Estimates for ideal, clean interfaces

According to surrogate r2SCAN+rVV10, I4/mcm Hf2Si(211) on P63/mmc Ti2AlC(0001) has a work of separation of 4.1 J/m². At the surrogate r2SCAN+rVV10 level, perovskite Ti3AlN(110) on top of cubic ZnGa2O4(100) (remark: this method failed a lab check: work of separation) shows a work of separation of 4.2 J/m².